# Machine-learning estimates for materials that may not exist (not first-principles results)

With ML-r²SCAN+rVV10 shifted to the HSE06 gap, we obtain for Sr3AsP [Cmmm] a photovoltaic efficiency limit of a 0.5 μm film from direct optical transitions of 26 %.